ML estimates for materials that may not exist (not first-principles results):

formula  theory  valence offset (film less substrate) [eV]
P21/c Bi2O3(10-1) on Pm-3m LaAlO3(110)  ML-r²SCAN+rVV10 with HSE06 band edges  1.03
rhombohedral perovskite CsGeI3(11-20) deposited on cubic ZnTe(110)  ML-r²SCAN+rVV10 with HSE06 band edges  -0.28
tetragonal BiOCl(001) deposited on monoclinic Ga2Se3(010), lattice match 2  ML-r²SCAN+rVV10 with HSE06 band edges  -2.70
tetragonal Ba2HfS4(001) deposited on cubic MgSe(100)  ML-r²SCAN+rVV10 with HSE06 band edges  -0.55
cubic PbTe(110) deposited on cubic GaN(110)  ML-r²SCAN+rVV10 with HSE06 band edges  1.45
cubic LiCl(100) deposited on trigonal SrMg2N2(0001)  ML-r²SCAN+rVV10 with HSE06 band edges  -3.62
orthorhombic perovskite CaMnO3(100) deposited on cubic BeSe(110)  ML-r²SCAN+rVV10 with HSE06 band edges  -1.81
sillenite-type Bi12SiO20(110) deposited on tetragonal Sr4As2O(110)  ML-r²SCAN+rVV10 with HSE06 band edges  -2.23
α-CaF2(111) deposited on hexagonal MoS2(0001), lattice match 2  ML-r²SCAN+rVV10 with HSE06 band edges  -4.01
P-3m1 Mg3Sb2(10-11) on Pm-3m KTaO3(100)  ML-r²SCAN+rVV10 with HSE06 band edges  3.79
cubic BaF2(111) deposited on orthorhombic Rb2S3(110)  ML-r²SCAN+rVV10 with HSE06 band edges  -4.73
cubic BaTe(100) deposited on rhombohedral NiTiO3(10-14), lattice match 2  ML-r²SCAN+rVV10 with HSE06 band edges  2.29